Machine-learning estimates, not calculations

compound  theory  remark  work of separation [J m⁻²]
film of NbN (100) [Fm-3m] on NbAu2 (10-10) [P6/mmm]  estimated r2SCAN+rVV10  -  3
film of NdPt2 (110) [Fd-3m] on ZrSi2 (010) [Cmcm]  estimated r2SCAN+rVV10  -  3.8
film of GaAs (110) [F-43m] on CsCl (110) [Pm-3m]  estimated r2SCAN+rVV10  -  0.3
film of CaCrO4 (100) [I41/amd] on MgCl2 (0001) [P-3m1]  estimated r2SCAN+rVV10  -  0.2
film of ZrSi2 (010) [Cmcm] on Ta3Al2C (100) [P4132]  estimated r2SCAN+rVV10  -  4.3
film of W (111) [Im-3m] on Li (110) [Im-3m]  estimated r2SCAN+rVV10  -  2.5
NiSi (210) with a La (001) overlayer  estimated r2SCAN+rVV10  this method has passed no lab check, and failed one on pairs that react  3.2
film of Ru5Si3 (110) [Pbam] on Co2FeAl (110) [Fm-3m]  estimated r2SCAN+rVV10  -  4.6
film of V3Sn (110) [Pm-3n] on Cu (100) [Fm-3m]  estimated r2SCAN+rVV10  -  3.7
P-3m1 SrMg2N2(0001) on F-43m SiC(110)  estimated r2SCAN+rVV10  -  2.4
film of BeTe (111)B [F-43m] on KTbS2 (0001) [R-3m]  estimated r2SCAN+rVV10  -  0.5
film of CoSi2 (110) [Fm-3m] on ScPt (110) [Pm-3m]  estimated r2SCAN+rVV10  -  3
film of CuAu (101) [P4/mmm] on HgIn (01-12) [R-3m]  estimated r2SCAN+rVV10  -  1.7
P63/mmc Os(10-10) on P42/mmc PtS(101)  estimated r2SCAN+rVV10  this method failed a lab check: work of separation  2.8
film of KPrTe2 (0001) [R-3m] on LiRhO2 (0001) [R-3m]  estimated r2SCAN+rVV10  -  0.9
film of V3S (110) [I-42m] on Ru (0001) [P63/mmc]  estimated r2SCAN+rVV10  -  4.2
film of TbMg (100) [Pm-3m] on Hf5Te4 (110) [I4/m]  estimated r2SCAN+rVV10  -  1.9
film of VNi3 (001) [I4/mmm] on Co (110) [Fm-3m]  estimated r2SCAN+rVV10  -  5
film of TaN (11-20) [P-6m2] on NbPd3 (112) [I4/mmm]  estimated r2SCAN+rVV10  -  4.5
film of Ti3Se4 (10-10) [P63/m] on Pd3Sn (110) [Pm-3m]  estimated r2SCAN+rVV10  -  1.9
Pm-3m VRh3(100) on Pm-3m PdCu3(100)  estimated r2SCAN+rVV10  -  5.1
film of ScN (100) [Fm-3m] on Ca4Bi2O (001) [I4/mmm]  estimated r2SCAN+rVV10  -  0.7
film of Sn (101) [I41/amd] on Ru2B3 (10-10) [P63/mmc]  estimated r2SCAN+rVV10  -  2.3
Ti-terminated Ti3SiC2 (0001) with a CuAu (101) overlayer  estimated r2SCAN+rVV10  this method has passed no lab check, and failed one on pairs that react  4
film of Ag2SiO3 (011) [P212121] on Cu2CdSiTe4 (110) [I-42m]  estimated r2SCAN+rVV10  -  1.2
I-42d ZnSiAs2(110) on R-3m RbDyS2(10-11)  estimated r2SCAN+rVV10  -  0.5
film of Mg2Si (110) [Fm-3m] on SnO (001) [P4/nmm]  estimated r2SCAN+rVV10  -  0.4
film of NbAs2 (20-1) [C2/m] on Ac (111) [Fm-3m]  estimated r2SCAN+rVV10  -  2.5
Fm-3m LiI(110) on F-43m BAs(110)  estimated r2SCAN+rVV10  -  0.3
P63/mmc V2AlC(10-10) on P63/mmc La(0001)  estimated r2SCAN+rVV10  -  2.2
film of LaNbO4 (110) [C2/c] on ThO2 (111) [Fm-3m]  estimated r2SCAN+rVV10  -  1
film of RbAlF4 (111) [P4/mbm] on TiO2 (101) [P42/mnm]  estimated r2SCAN+rVV10  -  0.8